Machine-learning estimates, not calculations

| compound | space group | case | functional | result |
|---|---|---|---|---|
| polar orthorhombic HfO2 | - | N(i)(-1) | ML-estimated r2SCAN | activation energy for migration 0.98 eV |
| 4H-SiC | - | Mo_C-V_C pair carrying total charge -1 | estimated r2SCAN | migration barrier 4.16 eV |
| monoclinic ZrO2 | - | diffusing Au interstitials in the +2 charge state | estimated HSE06 | activation energy for migration 3.15 eV |
| CdTe | F-43m | Au migration by the interstitial mechanism, zinc-blende, charge +1 | estimated HSE06 | activation energy for migration 0.41 eV |
| LaAlO3 | - | Sb in interstitial configuration [+3], rhombohedral | ML-estimated r2SCAN | hopping barrier for long-range diffusion 1.82 eV |
| zinc-blende AlAs | - | N in interstitial configuration in charge state -3 | ML-estimated r2SCAN | migration energy 1.56 eV |
| ZnO | P63mc | N_i^-3, wurtzite | surrogate HSE06 | migration barrier 1.81 eV |
| In2O3 | - | Ge in interstitial configuration [+2], bixbyite | ML-predicted HSE06 | migration barrier 1.38 eV |
| Al2O3 | - | Co on interstitial sites in the +1 charge state, θ-phase | ML-r2SCAN | activation energy for migration 0.36 eV |
| SnO2 | P42/mnm | 0 state of diffusing Mn interstitials, rutile | ML-predicted r2SCAN | migration enthalpy 0.37 eV |